Rough figures, taken from calculations and perturbed at random.

Checked the approximate HSE metastable trap level E_t − E_v (4+/3+) for a substitutional Hf impurity at the La site paired with a substitutional Si impurity at the La site in hexagonal lanthanum oxide (remark: the host may rearrange around Hf_La–Si_La(+4)) and got 0.61 eV.
Approximate HSE E(impurity at interface) − E(impurity in bulk Si) for substitutional Te on Ge or Si sites at the Si0.5Ge0.5/Si(111) interface (impurity sheet density 1.95×10¹⁴ cm⁻²) (remark: the alloy is an ordered stand-in): -0.05 eV.
The table lists the approximate HSE metastable trap level E_t − E_v (−/2−) for a substitutional O impurity at the P site paired with a substitutional O impurity at the P site in zinc-blende gallium phosphide as about 1.8 eV.
The approximate r2SCAN+rVV10 with HSE06 band edges data give the valence-band offset (SnS2 minus ZrS3) for a zirconium trisulfide/tin disulfide heterobilayer (remark: this method failed a lab check: barrier for holes) as about -0.75 eV.
The approximate r2SCAN+rVV10 with HSE06 band edges functional places the conduction-band offset (SnO2 minus Ga2O3) for the tin dioxide (100)/rhombohedral gallium oxide (10-11) interface at -2.02 eV.
Checked the approximate HSE E(impurity at interface) − E(impurity in bulk Si) for the O interstitial at the interface between Ge and the Si(111) substrate (impurity sheet density 1.95×10¹⁴ cm⁻²) and got -0.04 eV.
